Machine-learning estimates for possibly hypothetical materials (not calculations)

With ML-r2SCAN meta-GGA, we obtain for Ga3Al5 in I4/mcm, #140 an average phonon frequency ⟨ω⟩ of 171 cm-1.
Calculations on C2H8Br3CuNO in P-1, #2 with ML-r2SCAN+rVV10 yield an average phonon frequency ⟨ω⟩ of 1026 cm-1.